A fitted model's guesses for materials that may not exist (not simulated directly).

Crystal & Symmetry & System & Functional & Remark & Result \\
\hline
BiNbO$_4$ (bismuth niobium oxide) & Pnc2 & Nb self-interstitial & ML-DD-RSH-CAM & further charges may be stable & transition level above valence band (+1/0) 3.6 eV \\
amorphous Y50B50 oxynitride with 33% N & - & - & ML-r²SCAN+rVV10 & a learned potential made the glass & Young's modulus 96 GPa \\
FrGeF$_5$ & Pbam & - & ML-r2SCAN & - & electronic permittivity 2.1 \\
Ni$_2$PtSi$_6$ (nickel platinum silicide) & C2/c & - & ML-r2SCAN & - & bulk modulus 160 GPa \\
ZnBa$_2$V$_2$O$_8$ (zinc barium vanadium oxide) & P$\bar{3}$ & - & ML-HSE06 & - & predicted band gap 5.3 eV \\
Y$_2$In–Si(111) interface & - & - & ML-r²SCAN with HSE06 band edges & this method failed a lab check & electron barrier 0.3 eV \\
La2ReH6 & Fm-3m & (111) surface & ML-rev-vdW-DF2 & - & surface energy 0.8 J/m2 \\
melt-quenched amorphous W$_{0.14}$B$_{0.11}$P$_{0.75}$ & - & - & ML-r2SCAN & a learned potential made the glass & formation energy 0.0 eV/atom \\
amorphous SiO$_2$/HfO$_2$ stack with an oxide layer whose cations are 75% lithium and 25% niobium & - & - & ML-r2SCAN & a learned potential made the glass; this method failed a lab check; the HfO2 is largely crystalline & threshold shift -0.80 V \\
Zr2Te2Se7O13 & Pa-3 & - & ML-r²SCAN+rVV10 & - & predicted band gap 2.7 eV \\
ordered LaErScIn$_{0.5}$Ga$_{0.5}$ & P$\bar{6}$m2 & - & ML-r2SCAN & - & bulk modulus 52 GPa \\
CaMg$_2$C$_3$N$_4$ & Cm & - & ML-r2SCAN & - & electronic permittivity by r2SCAN 3.5 \\
Sb$_2$AsOF$_{13}$ & P2$_1$/c & - & ML-DD-r²SCANH with spin-orbit coupling & - & predicted band gap 9.9 eV \\
SrBr2·6H2O & P321 & - & ML-r²SCAN+rVV10 & - & shear modulus 10 GPa \\
intermetallic Li$_4$HgGa$_3$ & P4/mmm & (113) facet & ML-r²SCAN+rVV10 & - & surface energy 0.8 J/m2 \\
Nb(110) coating on Ta-ended tungsten carbide-type TaN(10$\bar{1}$2) & - & - & ML-r²SCAN+rVV10 & this method failed a lab check & work of separation 4.2 J/m² \\
LiCd$_2$GaS$_4$ (lithium cadmium gallium sulfide) & Pmn2$_1$ & interstitial Li diffusion, ion charge: 1, path: the easiest & ML-r²SCAN on a learned potential's paths & - & migration barrier 0.6 eV \\
Cu$_{15}$Nb$_2$V$_3$S$_{20}$ (copper niobium vanadium sulfide) & P$\bar{4}$2m & (102) facet, from the bulk band edges & ML-r²SCAN+rVV10 & - & ionization potential 5.0 eV \\
intermetallic VMoCu$_2$ & P$\bar{3}$ & - & ML-r2SCAN & - & predicted band gap 0.0 eV \\
CsCu$_5$AuP$_2$ (cesium copper gold phosphide) & P4/mmm & - & ML-r2SCAN & - & plasma frequency 4.1 eV \\
LaYS$_2$F$_2$ & P6$_3$mc & (11$\bar{2}$0) facet, from the bulk band edges & ML-HSE06 & - & ionization potential 6.3 eV \\
Al$_3$Sc(111) coating on MgWO$_4$(010) & - & - & ML-r²SCAN+rVV10 & this method failed a lab check & work of separation 0.8 J/m² \\
KSrY3PdO7 & P-1 & - & ML-r2SCAN & without LO-TO splitting & highest zone-center phonon 618 cm-1 \\
two-layer AsGaI & - & - & ML-r²SCAN+rVV10 & this method failed a lab check & work of separation 0.23 J/m² \\
PbSnO3/Ba0.5Pb0.5HfO3 on PbTiO3(001) & - & - & an ML model of a dielectric-dependent hybrid with spin–orbit coupling & this method failed a lab check & hole barrier from the first layer into the second -0.1 eV \\
melt-quenched amorphous silicon tantalum oxynitride (Ta/(Si+Ta) = 0.21, N/(N+O) = 0.18) & - & - & ML-r2SCAN & a learned potential made the glass & predicted gap with tail states 2.7 eV \\
amorphous Al76P16Te8 oxide & - & - & ML-r2SCAN & a learned potential made the glass & static dielectric constant 8 \\
melt-quenched amorphous Ge$_{0.24}$Si$_{0.35}$Se$_{0.41}$ & - & - & ML-r²SCAN+rVV10 & a learned potential made the glass & density 3.8 g/cm³ \\
Cu$_2$Sb–GaN(000$\bar{1}$) interface & - & - & ML-r²SCAN with HSE06 band edges & this method failed a lab check & electron barrier 1.6 eV \\
TiCoB (titanium cobalt boride) & Pnma & - & ML-r²SCAN, quasi-harmonic to first order & - & mean linear thermal expansion at 300 K by r2SCAN 7 10⁻⁶/K \\
Cr$_3$C$_2$(100) on Mg$_3$Mo$_2$O$_9$(001) [P2$_1$/m] & - & - & ML-r²SCAN+rVV10 with HSE06 band edges & this method failed a lab check & electron barrier 1.2 eV \\
BiSbTe$_3$ & P2/m & Sb self-interstitial, in the growth that favours it most & ML-r²SCAN+rVV10 with HSE06 band edges & further charges may be stable & formation energy with Fermi level in mid gap 1.5 eV \\